Output of a DFT surrogate (not simulated directly).

When Sc2FeNi3Sb4 (space group P-4m2) is calculated with ML-DFT-r2SCAN, the 11 component of the elastic stiffness tensor in Voigt notation is 141 GPa.
When Sc5Pt4 (space group Pnma) is calculated with ML-DFT-r2SCAN, the 11 component of the elastic stiffness tensor in Voigt notation is 160 GPa.
When Sr3TeO2 (space group P-3m1) is calculated with ML-r2SCAN+rVV10, the 11 component of the elastic stiffness tensor in Voigt notation is 104 GPa.
When MgBeAl7Zn6CuS19 (space group P-1) is calculated with ML-r2SCAN+rVV10 and r2SCAN, the 11 component of the elastic stiffness tensor in Voigt notation is 117 GPa.
We ran ML-DFT-r2SCAN on ZrGaSn (space group F-43m) and found that its 11 component of the elastic stiffness tensor in Voigt notation is 141 GPa.
We ran ML-r2SCAN+rVV10 on LaInP2S6 (space group P21) and found that its 11 component of the elastic stiffness tensor in Voigt notation is 51 GPa.
We ran ML-DFT-r2SCAN on Rh5SnAs (space group P4/mmm) and found that its 11 component of the elastic stiffness tensor in Voigt notation is 296 GPa.
When Ca2NiSn6 (space group P-3m1) is calculated with ML-DFT-r2SCAN, the 11 component of the elastic stiffness tensor in Voigt notation is 80 GPa.
We ran ML-DFT-r2SCAN on HfTi5C6 (space group C2/m) and found that its 11 component of the elastic stiffness tensor in Voigt notation is 514 GPa.
We ran ML-DFT-r2SCAN on Mo3OTe3 (space group R-3) and found that its 11 component of the elastic stiffness tensor in Voigt notation is 75 GPa.
We ran ML-DFT-r2SCAN on SrMnRuGe2 (space group I-4m2) and found that its 11 component of the elastic stiffness tensor in Voigt notation is 151 GPa.
When CuRhCrO4 (space group P-1) is calculated with ML-r2SCAN+U, the 11 component of the elastic stiffness tensor in Voigt notation is 282 GPa.
When SnSe3 (space group C2/m) is calculated with ML-r2SCAN+rVV10, the 11 component of the elastic stiffness tensor in Voigt notation is 50 GPa.
We ran ML-DFT-r2SCAN on TiNi7 (space group R3m) and found that its 11 component of the elastic stiffness tensor in Voigt notation is 348 GPa.
When Al2GaGe3Au4 (space group C2/m) is calculated with ML-DFT-r2SCAN, the 11 component of the elastic stiffness tensor in Voigt notation is 128 GPa.
When PrV9Ru10Se3 (space group P42/mmc) is calculated with ML-DFT-r2SCAN, the 11 component of the elastic stiffness tensor in Voigt notation is 330 GPa.
When PuZn6Ge3Sb3As6 (space group Cc) is calculated with ML-r2SCAN+rVV10, the 11 component of the elastic stiffness tensor in Voigt notation is 112 GPa.
When TaTe3 (space group Cmcm) is calculated with ML-r2SCAN+rVV10, the 11 component of the elastic stiffness tensor in Voigt notation is 91 GPa.
When Mo2Tc2C3 (space group P-6m2) is calculated with ML-DFT-r2SCAN, the 11 component of the elastic stiffness tensor in Voigt notation is 621 GPa.
We ran ML-DFT-r2SCAN on Ti2Mo3As (space group R-3m) and found that its 11 component of the elastic stiffness tensor in Voigt notation is 298 GPa.
We ran ML-DFT-r2SCAN on Tm9Mn4 (space group I4/m) and found that its 11 component of the elastic stiffness tensor in Voigt notation is 84 GPa.
We ran ML-DFT-r2SCAN on BaAg4In (space group F-43m) and found that its 11 component of the elastic stiffness tensor in Voigt notation is 81 GPa.
We ran ML-DFT-r2SCAN on Y2NiC2 (space group I4/mmm) and found that its 11 component of the elastic stiffness tensor in Voigt notation is 224 GPa.
When Ho3MgZnGa2Ni10 (space group Pmmm) is calculated with ML-DFT-r2SCAN, the 11 component of the elastic stiffness tensor in Voigt notation is 214 GPa.
We ran ML-DFT-r2SCAN on Sc10Al5In3Rh12 (space group C2/m) and found that its 11 component of the elastic stiffness tensor in Voigt notation is 197 GPa.
We ran ML-r2SCAN+rVV10 on Sn2SeS (space group Pmn21) and found that its 11 component of the elastic stiffness tensor in Voigt notation is 66 GPa.
We ran ML-DFT-r2SCAN on Sc5S (space group Cmmm) and found that its 11 component of the elastic stiffness tensor in Voigt notation is 103 GPa.
We ran ML-r2SCAN+rVV10 on SmInBi2 (space group P4/mmm) and found that its 11 component of the elastic stiffness tensor in Voigt notation is 77 GPa.
When YIr3Al4 (space group Pmma) is calculated with ML-DFT-r2SCAN, the 11 component of the elastic stiffness tensor in Voigt notation is 254 GPa.
When HfRhPtIn (space group I-4m2) is calculated with ML-DFT-r2SCAN, the 11 component of the elastic stiffness tensor in Voigt notation is 242 GPa.
When Zr4CoPd3 (space group Cm) is calculated with ML-DFT-r2SCAN, the 11 component of the elastic stiffness tensor in Voigt notation is 182 GPa.
We ran ML-r2SCAN+U on Mn7(VO4)6 (space group P-1) and found that its 11 component of the elastic stiffness tensor in Voigt notation is 212 GPa.